Estimated by a model fitted to DFT

[ML-r2SCAN+rVV10] CaZn₂P₂(0001)/ruthenium diphosphide (010) junction: work of separation = 1.01 J/m²
[ML-r2SCAN+rVV10] molybdenum monoboride (001)/scandium digermanide (021) junction: work of separation = 2.66 J/m²
[ML-r2SCAN+rVV10] FeAl₃Si₂(001)/protactinium(110) junction: work of separation = 3.24 J/m²
[ML-r2SCAN+rVV10] F-43m BeS(111)B on P63/mmc Al5C3N(0001): work of separation = 1.58 J/m²